# Predictions of a model fitted to DFT (not simulated directly)

When P4/mmm TiAlN2(001) [rock salt (100)] on I41/a BaWO4(001) is calculated with ML-r2SCAN+rVV10 with HSE06 band edges (remark: this method failed a lab check), the barrier height ΦBn is 0.7 eV. When body-centered tetragonal indium(001)/orthorhombic strontium pyrotantalate (010) is calculated with ML-r2SCAN+rVV10 with HSE06 band edges (remark: this method failed a lab check), the barrier height ΦBn is 0.3 eV. We ran ML-r2SCAN+rVV10 with HSE06 band edges on I4/mmm NbPd3(112) on R3m InGaZnO4(11-20) (remark: this method failed a lab check) and found that its barrier height ΦBn is 0.1 eV. We ran ML-r2SCAN+rVV10 with HSE06 band edges on orthorhombic Hf3AlN(001)/rhombohedral MgAl2Se4(0001) (remark: this method failed a lab check) and found that its barrier height ΦBn is 0.1 eV. We ran ML-r2SCAN+rVV10 with HSE06 band edges on CrB-type nickel monoboride (110)/cubic zirconium oxysulfide (100) (remark: this method failed a lab check) and found that its barrier height ΦBn is 1.2 eV. We ran ML-r2SCAN+rVV10 with HSE06 band edges on hexagonal Ta3AlC2(0001)/rhombohedral CaPdF6(01-12) (remark: this method failed a lab check) and found that its barrier height ΦBn is 1.1 eV. We ran ML-r2SCAN+rVV10 with HSE06 band edges on Pnma NiSi(111) on Pnma BaH2(100) (remark: this method failed a lab check) and found that its barrier height ΦBn is 1.5 eV. When body-centered tetragonal indium(110)/orthorhombic antimony trisulfide (100) is calculated with ML-r2SCAN+rVV10 with HSE06 band edges (remark: this method failed a lab check), the barrier height ΦBn is 0.3 eV. When Pnma PdSi(101) on P-3m1 CaZn2P2(0001) is calculated with ML-r2SCAN+rVV10 with HSE06 band edges (remark: this method failed a lab check), the barrier height ΦBn is 1.0 eV. We ran ML-r2SCAN+rVV10 with HSE06 band edges on orthorhombic titanium digermanide (001)/triclinic HZO(101) [baddeleyite (-101)], coincidence cell 2 (remark: this method failed a lab check) and found that its barrier height ΦBn is 1.5 eV. When Pm-3m PrMg(110) on I-42d AgInSe2(110) is calculated with ML-r2SCAN+rVV10 with HSE06 band edges (remark: this method failed a lab check; 4f levels left out), the barrier height ΦBn is -0.4 eV. We ran ML-r2SCAN+rVV10 with HSE06 band edges on bcc tungsten(100)/tetragonal bismuth oxyselenide (112) (remark: this method failed a lab check) and found that its barrier height ΦBn is -0.5 eV. We ran ML-r2SCAN+rVV10 with HSE06 band edges on P63/mmc TaS2(0001) on Fm-3m K2SiF6(110) (remark: this method failed a lab check) and found that its barrier height ΦBn is 5.5 eV. When C40 tantalum digermanide (0001)/rhombohedral alumina(11-23) is calculated with ML-r2SCAN+rVV10 with HSE06 band edges (remark: this method failed a lab check), the barrier height ΦBn is 4.4 eV. We ran ML-r2SCAN+rVV10 with HSE06 band edges on Pm-3m ThTe(110) on Pna21 ZnSiN2(010) (remark: this method failed a lab check) and found that its barrier height ΦBn is 2.0 eV. We ran ML-r2SCAN+rVV10 with HSE06 band edges on hexagonal zirconium(0001)/hexagonal tungsten diselenide (0001) (remark: this method failed a lab check) and found that its barrier height ΦBn is 0.6 eV. When P4/nmm HfSiS(001) on I4/mmm Ba2ZrS4(001) is calculated with ML-r2SCAN+rVV10 with HSE06 band edges (remark: this method failed a lab check), the barrier height ΦBn is 0.5 eV. When hexagonal chromium aluminum carbide (0001)/orthorhombic Ag2GeS3(100) is calculated with ML-r2SCAN+rVV10 with HSE06 band edges (remark: this method failed a lab check), the barrier height ΦBn is 0.7 eV. When cubic titanium carbide (100)/cubic bismuth orthosilicate (110) is calculated with ML-r2SCAN+rVV10 with HSE06 band edges (remark: this method failed a lab check), the barrier height ΦBn is 2.3 eV. We ran ML-r2SCAN+rVV10 with HSE06 band edges on hexagonal Ti2AlC(0001)/rhombohedral nickel titanate (0001) (remark: this method failed a lab check) and found that its barrier height ΦBn is 0.6 eV. When 1T'-MoTe2(001)/orthorhombic AlInN2(010) [wurtzite (10-10)] is calculated with ML-r2SCAN+rVV10 with HSE06 band edges (remark: this method failed a lab check), the barrier height ΦBn is 1.3 eV. We ran ML-r2SCAN+rVV10 with HSE06 band edges on P6/mmm NdGa2(0001) on Fm-3m Rb2Te(111) (remark: this method failed a lab check; 4f levels left out) and found that its barrier height ΦBn is 0.2 eV. We ran ML-r2SCAN+rVV10 with HSE06 band edges on rock-salt thorium monoselenide (100)/tetragonal Si3Ge(210) [diamond structure (310)] (remark: this method failed a lab check) and found that its barrier height ΦBn is 0.6 eV. We ran ML-r2SCAN+rVV10 with HSE06 band edges on Fm-3m Ag(111) on Fm-3m LaN(100) (remark: this method failed a lab check) and found that its barrier height ΦBn is -0.3 eV. We ran ML-r2SCAN+rVV10 with HSE06 band edges on α2-Ti3Al(20-21)/rhombohedral lanthanum aluminate (01-12) (remark: this method failed a lab check) and found that its barrier height ΦBn is 1.8 eV. When hexagonal AuSn(0001)/rhombohedral cadmium chloride (0001) is calculated with ML-r2SCAN+rVV10 with HSE06 band edges (remark: this method failed a lab check), the barrier height ΦBn is 0.4 eV. We ran ML-r2SCAN+rVV10 with HSE06 band edges on cubic titanium nitride (100)/orthorhombic Bi2TeO5(100) (remark: this method failed a lab check) and found that its barrier height ΦBn is 0.0 eV. When P42/mnm RuO2(110) on Pmc21 AlGaN2(100) [wurtzite (11-20)] is calculated with ML-r2SCAN+rVV10 with HSE06 band edges (remark: this method failed a lab check), the barrier height ΦBn is 2.8 eV. We ran ML-r2SCAN+rVV10 with HSE06 band edges on hexagonal chromium antimonide (0001)/tetragonal magnesium fluoride (110) (remark: this method failed a lab check) and found that its barrier height ΦBn is 2.1 eV. When I41md NbAs(001) on P-3m1 CaMg2Bi2(0001) is calculated with ML-r2SCAN+rVV10 with HSE06 band edges (remark: this method failed a lab check), the barrier height ΦBn is 0.3 eV. When Pm-3m CuAu3(100) on P21/c Ag2SiS3(001) is calculated with ML-r2SCAN+rVV10 with HSE06 band edges (remark: this method failed a lab check), the barrier height ΦBn is 1.1 eV. We ran ML-r2SCAN+rVV10 with HSE06 band edges on orthorhombic Cu3Sn(021)/cubic zirconia(111) (remark: this method failed a lab check) and found that its barrier height ΦBn is 1.2 eV.